Q: What does ML-r²SCAN give for BaCe2Y8N14 (C2/m)?
A: The estimated bandgap is 0.6 eV.

Task: estimate the ML-r2SCAN+D3 result for GeSbTe glass (atomic ratio Ge:Sb:Te = 71:10:19) (remark: a learned potential made the glass).
Answer: formation energy E_f 0.0 eV/atom

Q: What does ML-r2SCAN with HSE06 band edges give for La on Sr's site in Sr2Ga2Ni3O8 (Cm) (remark: further charges may be stable)?
A: The (+/0) thermodynamic transition level above the valence band edge is 3.0 eV.

Q: What does an ML model of the study of adsorption in HSE06 (starting from r2SCAN+rVV10's structures) give for the (101) surface of LiSi3N4 (Pbcn)?
A: The hybrid-DFT (HSE06) adsorption energy for *H is -1.0 eV.